{"formula": "AlS4ScZn", "sg": "Imma", "xc": "ML-HSE06", "high-frequency dielectric constant": 5.97}
{"formula": "As2Na5O15Pa3", "sg": "Pm-3m", "xc": "ML-r2SCAN", "high-frequency dielectric constant ε_∞ (r2SCAN)": 4.01}
{"formula": "Cd16PdTe15", "sg": "I-43m", "xc": "ML-HSE06", "high-frequency dielectric constant": 7.78}
{"formula": "Ba3CdO20Pd4Sm8", "sg": "P2_1", "xc": "ML-HSE06", "high-frequency dielectric constant": 4.71}
{"formula": "Al10Ge2O19", "sg": "Pm", "xc": "ML-r2SCAN", "high-frequency dielectric constant": 2.82}
{"formula": "F2O3SrW", "sg": "P2_1/m", "xc": "ML-HSE06", "high-frequency dielectric constant": 2.94}
{"formula": "BiInO3", "sg": "Pmc21", "xc": "ML-r2SCAN", "high-frequency dielectric constant": 5.45}
{"formula": "NbO4Y", "sg": "P2/c", "xc": "ML-r²SCAN and HSE06", "high-frequency dielectric constant": 4.36}
{"formula": "CrO6TeZn", "sg": "P-1", "xc": "ML-r2SCAN", "high-frequency dielectric constant": 5.47}
{"formula": "IO4SbY4", "sg": "P6_222", "xc": "ML-r2SCAN", "high-frequency dielectric constant ε_∞ (r2SCAN)": 7.06}
{"formula": "ordered Rb0.75Na0.25LaSn", "sg": "F-43m", "xc": "ML-HSE06", "high-frequency dielectric constant": 12.8}
{"formula": "MgRe2O5", "sg": "Cmcm", "xc": "ML-HSE06, on the structure from r²SCAN+U", "high-frequency dielectric constant": 5.47}